Surrogate-model predictions for possibly hypothetical materials (not simulated directly).

a-Nb0.8Ta0.2O2.5 in contact with 4H-SiC
functional: ML-r²SCAN with hybrid band edges
remark: a learned potential made the glass; this method failed a lab check
ΔEc (barrier for electrons): -0.13 eV

a-Zr0.8Y0.2O1.9 in contact with 4H-SiC
functional: ML-r²SCAN with hybrid band edges
remark: a learned potential made the glass; this method failed a lab check
ΔEc (barrier for electrons): 0.29 eV

a-Si0.8P0.2O2.1 in contact with SiGe3
functional: ML-r²SCAN with hybrid band edges
remark: a learned potential made the glass; this method failed a lab check
ΔEc (barrier for electrons): 3.95 eV

a-Si0.8Zr0.2O2 in contact with InP
functional: ML-r²SCAN with hybrid band edges
remark: a learned potential made the glass; this method failed a lab check
ΔEc (barrier for electrons): 3.98 eV